Calculated results with some random noise added

[approximate HSE] BN (F-43m), Be on B's site next to Be on B's site (remark: a level of Be_B–Be_B(0) may be missing): transition level above valence band (0/-1) = 0.43 eV
[approximate HSE] alpha-Al2O3 (R-3c), Hf on Al's site next to La on Al's site: transition level above valence band (0/-1) = 6.93 eV